Estimates, from a fitted model

# ML-estimated energy gap [electronvolts]; ML-estimated volume per atom [Å^3]; ML-estimated Debye temperature [K]; ML-estimated bulk modulus K [GPa]; ML-estimated energy of formation [eV per atom]
Pr0.73Y0.27H3 | 2.25 10.8 427 72 -0.62
Mg2Ge0.86Si0.14 | 0.70 22 491 54 -0.34
InLuO3 | 3.65 13.6 399 172 -2.9
Rb0.8K0.2GeSe3 | 1.99 31 155 15.9 -0.74
Sr2SmInTe5 | 1.40 34 179 33.5 -1.4
NbNdBa2Se6 | 1.10 28 201 53 -1.8
Li2Al2SiS6 | 4.43 20 375 35.8 -1.3
K2Zn0.85Cd0.15Sn2Se6 | 1.95 30 164 19.0 -0.8
LiMg0.99Mn0.01P | 2.06 18.2 558 53 -0.9
KAlSe2 | 3.54 28 191 21.9 -1.4
SmTlSe4 | 1.20 27 179 38.5 -1.0
LiNbK2Se4 | 2.39 30 157 16.5 -1.2
MgGeAs2 | 1.49 24 296 63 -0.34
Tl10Ho3Sb3O17 | 2.43 17.4 212 58 -1.7
NbSe2F2 | 1.50 18.9 239 36.7 -1.9
Lu6K3AsO13 | 4.83 14.3 369 114 -3.2
LaAsSe0.06S0.94 | 0.88 24 314 81 -1.8
Sn3H3SeCl | 2.03 21 171 21.1 -0.25
Nd2Te3SO13 | 4.23 14.7 285 56 -2.1
Li0.25H0.75TaO3 [R3c] | 4.32 10.4 460 125 -2.6
NbDyMg2O6 | 4.18 11.5 524 152 -3.3
Cd3La2S2Br8 [C2/m, no. 12] | 3.51 29 169 29.5 -1.6
InP0.9N0.1 | 1.03 24 298 72 -0.30
MoSeO | 1.44 15.9 317 68 -1.3